Q: What does ML-r²SCAN give for Y2GeO5 (C2/c) (calculated at 300 K)?
A: The lattice thermal conductivity in 100 nm grains is 2.35 W/(m K).

Q: What does ML-r2SCAN+U give for CaFeHf(AsO4)3 (R3c) (calculated at 300 K)?
A: The lattice thermal conductivity in 100 nm grains is 1.28 W/(m K).

Q: What does ML-r²SCAN give for SrPdSb2S6 (P321) (calculated at 300 K)?
A: The lattice thermal conductivity in 100 nm grains is 0.71 W/(m K).

Task: estimate the ML-r2SCAN+rVV10 result for BaIn4P4S (R3m) (at 300 K).
Answer: lattice thermal conductivity in 100 nm grains 4.9 W/(m K)